Estimated by a model fitted to DFT

* Mo$_{2}$N(001)/Ni$_{3}$Se$_{2}$(10-11) stack: estimated r²SCAN+rVV10 work per unit area to separate the interface into two free surfaces 2.4 J/m2